Estimated by a model fitted to DFT

Within ML-r2SCAN+rVV10, orthorhombic Sr2PdO3(001) with a MAX-phase V2GaC(10-10) overlayer (remark: this method failed a lab check: work of separation) is found to have a work of separation of 1 J/m².
P4/mmm MnIr(110) on Fm-3m RbCl(110) was studied in ML-r2SCAN+rVV10 (remark: this method failed a lab check: work of separation), where its work of separation equals 0.5 J/m².
Within ML-r2SCAN+rVV10, ε-Cu15Si4(100) with a cubic TiN(100) overlayer is found to have a work of separation of 1.8 J/m².
orthorhombic YAlO3(110) with a paraelectric BaAl2O4(0001) overlayer was studied in ML-r2SCAN+rVV10, where its work of separation equals 2.2 J/m².
I-4 Zr3Te(100) on Fd-3m Fe3O4(100) was studied in ML-r2SCAN+rVV10, where its work of separation equals 2.7 J/m².
Within ML-r2SCAN+rVV10, orthorhombic InS(100) with a rhombohedral BiFeO3(11-20) overlayer is found to have a work of separation of 0.5 J/m².
Within ML-r2SCAN+rVV10, Pd(111) on MgWO4(010) (remark: this method failed a lab check: a work of adhesion's change between two substrates) is found to have a work of separation of 0.9 J/m².
monoclinic Pd5B2(201) with a fcc Pt(111) overlayer was studied in ML-r2SCAN+rVV10, where its work of separation equals 3.4 J/m².
Within ML-r2SCAN+rVV10, I4/mmm MoSi2(001) on P63/mmc Cd(10-11) is found to have a work of separation of 1.6 J/m².
cubic GaSb(110) with an orthorhombic GdAlO3(100) overlayer was studied in ML-r2SCAN+rVV10, where its work of separation equals 0.5 J/m².
Within ML-r2SCAN+rVV10, Cr(110) on B-terminated YB2(0001) (remark: this method has passed no lab check, and failed one on pairs that react) is found to have a work of separation of 6.2 J/m².
brownmillerite Ba2In2O5(100) with a cubic PbS(100) overlayer was studied in ML-r2SCAN+rVV10, where its work of separation equals 1 J/m².
cubic ZrB12(111) with a tetragonal FePd(101) overlayer was studied in ML-r2SCAN+rVV10, where its work of separation equals 4.6 J/m².
Within ML-r2SCAN+rVV10, rock-salt LiF(100) with a fluorite ThO2(111) overlayer is found to have a work of separation of 0.5 J/m².
Within ML-r2SCAN+rVV10, cubic ZnSe(100) with a monoclinic ZnAs2(100) overlayer is found to have a work of separation of 0.6 J/m².
trigonal Pr2O3(0001) with a tetragonal HgCdTe2(001) [zincblende (100)] overlayer was studied in ML-r2SCAN+rVV10, where its work of separation equals 0.5 J/m².